Values estimated by a neural network for known or invented materials (not first-principles results).

| Compound | Space group | Functional | Luminous transmittance of a 10 nm thick film [%] |
|---|---|---|---|
| Ca6Zn18Ir3Ru | P1 | ML-r²SCAN | 27.0 |
| Ca2Rh3Ir2S4 | Fmmm | ML-r²SCAN | 28.3 |
| Sr3Ca9Ag10 | Im-3m | ML-r²SCAN | 51.4 |
| PdCu2Zn5 | I4/mmm | ML-r²SCAN | 37.9 |
| BaInRu2 | Pmmn | ML-r²SCAN | 25.3 |
| Sc12Ti4In3GeIr8 | P-6m2 | ML-r²SCAN | 24.6 |
| Zr6TaTi5 | Cmmm | ML-r²SCAN | 25.7 |
| K2Cr3As3 | P-6m2 | ML-r²SCAN | 46.9 |
| Ti7V7Fe3PdW14 | P4/mmm | ML-r²SCAN | 18.4 |
| Y3CAs | Cmcm | ML-r²SCAN | 39.2 |
| Sc6Cu3Sb4Te4Se8 | P4/nmm | ML-r²SCAN | 34.2 |
| Pt5AuAl6 | Cmmm | ML-r²SCAN | 42.2 |
| Sc2Ga5 | C2/m | ML-r²SCAN | 15.9 |
| ORh3Cu2 | P4/mmm | ML-r²SCAN | 24.1 |
| ZrPdTe2 | P4/nmm | ML-r²SCAN | 32.8 |
| Sr6IrIn5 | P1 | ML-r²SCAN | 37.0 |
| Ta2Mn5Ni4Rh2 | P-3m1 | ML-r²SCAN | 18.6 |
| ThTi6N2 | C2/m | ML-r²SCAN | 21.8 |
| TbHf3Zr6Al2 | R-3m | ML-r²SCAN | 22.1 |
| ZrMoGe | P4/nmm | ML-r²SCAN | 18.5 |
| MgAu2Zn2In2 | C2/m | ML-r²SCAN | 17.3 |
| Ca3CrMn2 | P4/mmm | ML-r²SCAN | 45.1 |
| LaPtAl3 | Pnma | ML-r²SCAN | 24.0 |
| Sc2AgAl9 | P-1 | ML-r²SCAN | 12.4 |